F-43m InAs(110) on Fd-3m MgRh2O4(100) was studied in ML-r2SCAN+rVV10 (remark: this method failed a lab check), where its work of separation equals 2.2 J/m².

Within ML-r²SCAN, AgBaCaPd in I-42m is found to have a plasma frequency of 3.6 eV.

MgNi₆Ti in P4/mmm was studied in ML-r²SCAN, where its formation energy equals -0.3 eV/atom.

Within ML-GGA-PBEsol, GeReTi₂ in Ama2 is found to have a shear modulus of 75 GPa.

ScCo on GaN(10-10) was studied in ML-r2SCAN with HSE06 band edges (remark: this method failed a lab check), where its electron barrier equals 0.6 eV.

non-crystalline AlZrON (30.7 at.% Al, 9.7 at.% Zr, 47.6 at.% O and 11.9 at.% N) was studied in ML-r2SCAN with HSE06's shift (remark: a learned potential made the glass; this method failed a lab check), where its predicted Tauc gap equals 4.3 eV.

F₅MnSc in P4/n was studied in ML-r²SCAN, where its predicted band gap equals 3.5 eV.

non-crystalline germanium aluminum niobium oxide (Ge₀.₆₂Al₀.₃₁Nb₀.₀₇O₁.₈₈) was studied in ML-r²SCAN (remark: a learned potential made the glass), where its static dielectric constant equals 7.4.

Pd on Si(110), with segregated Hf was studied in ML-r²SCAN, where its interface energy equals -3.5 J/m².

Within ML-r²SCAN, a CdCu₂S₃SeSn(010) slab in Cm (from the bulk band edges) is found to have an ionization energy of 5.5 eV.

Within ML-r2SCAN+rVV10, the (111) surface of Y4Bi2PSe in P2/m is found to have a surface energy of 0.7 J/m2.

Mg₃Mn₃NdTe₈Tl in R-3m (calculated at 300 K) was studied in ML-r2SCAN+rVV10, where its isotopically pure lattice thermal conductivity equals 0.8 W/(m K).

Within ML-r²SCAN, NOSe₂Y₃ in C2/m is found to have a static dielectric constant of 15.

Within ML-r²SCAN, Ge₂RhRuY in I-4m2 is found to have a shear modulus of 78 GPa.

Cs₅HgO₆Sb in Pnma was studied in ML-GW (G0W0 from r2SCAN), where its predicted band gap equals 4.1 eV.

Ge₄Hf₁₅Pd₃Rh₈ in P4/mmm was studied in ML-r²SCAN, where its shear modulus equals 44 GPa.

a Hf₂MgO₆Sr(112) slab in I-42m (from the bulk band edges) was studied in ML-r²SCAN, where its ionization energy equals 6.8 eV.

Within ML-r²SCAN, BeMo3Se4 in P1 is found to have a mean lattice thermal conductivity with one isotope of each element at 300 K by the Boltzmann equation in r2SCAN of 7 W/(m K).

The Nb_Sn + Sn_Nb antisite pair in CNb₂Sn in P6₃/mmc (charge: 0) was studied in ML-r²SCAN, where its energy to exchange two nearby atoms equals 4.4 eV.

Within ML-r²SCAN, BiCaO₅V in P-1 (remark: without LO-TO splitting) is found to have a highest zone-center phonon frequency of 893 cm-1.

amorphous Sb37Se63 was studied in an ML model of a learned potential, where its density equals 5.2 g/cm³.

Within ML-HSE06 on a learned potential's paths, vacancy-mediated Ag self-diffusion in AgAlS₂ in I-42d (ion charge: 1, path: the easiest) is found to have a migration barrier of 0.5 eV.

Within ML-r²SCAN, FeSZn in Pm is found to have a formation energy of -0.4 eV/atom.

MnSi₃ on an a-SiO₂ substrate was studied in ML-r²SCAN (remark: a learned potential made the glass; this method failed a lab check), where its effective work function equals 4.3 eV.